{"compound": "In0.4375Ga0.5625As0.875P0.125/InxGa1−xP (x = 0.25) on Si(001)", "method": "ML-HSE06 + spin-orbit coupling", "remark": "this method failed a lab check", "electron barrier from the first layer into the second [eV]": 0.38}
{"compound": "In0.25Ga0.75As0.1875Sb0.8125/InP on InP(001)", "method": "ML-HSE06 + spin-orbit coupling", "remark": "this method failed a lab check", "electron barrier from the first layer into the second [eV]": -0.26}
{"compound": "InAs1−xPx (x = 0.4375)/In0.4375Al0.5625As0.75P0.25 on GaSb(001)", "method": "ML-HSE06 + spin-orbit coupling", "remark": "this method failed a lab check", "electron barrier from the first layer into the second [eV]": 0.59}
{"compound": "Al0.875Ga0.125As0.625P0.375/GaAs on GaAs(001)", "method": "ML-HSE06 + spin-orbit coupling", "remark": "this method failed a lab check", "electron barrier from the first layer into the second [eV]": 0.02}